Estimates for ideal, clean interfaces

At the surrogate r2SCAN+rVV10 level, orthorhombic GeAsSe(001) with a hexagonal WB2(0001) overlayer (remark: this method failed a lab check: work of separation) shows an interfacial work of separation of 2.2 J m⁻².
According to surrogate r2SCAN+rVV10, orthorhombic TlI(001) with a hexagonal NbB2(10-11) overlayer (remark: this method failed a lab check: work of separation) has an interfacial work of separation of 0.6 J m⁻².
According to surrogate r2SCAN+rVV10, Fm-3m Cs2PtCl6(100) on R-3m KBiS2(11-20) has an interfacial work of separation of 0.3 J m⁻².
At the surrogate r2SCAN+rVV10 level, R-3c LaCuO3(01-12) on Cmc21 ZrGeTe4(010) (remark: this method failed a lab check: work of separation) shows an interfacial work of separation of 1 J m⁻².